1. Ag<sub>2</sub>K<sub>2</sub>PuS<sub>4</sub> (C2/m), V<sub>S</sub> center: ML-hybrid DFT (HSE06) (remark: further charges may be stable) (+/0) level relative to the valence band maximum 0.8 eV
2. C<sub>6</sub>CrCs<sub>2</sub>LiN<sub>6</sub> (Fm-3m), Ba<sub>Cs</sub> center: ML-r²SCAN with HSE06 band edges (remark: further charges may be stable) (+/0) level relative to the valence band maximum 3.8 eV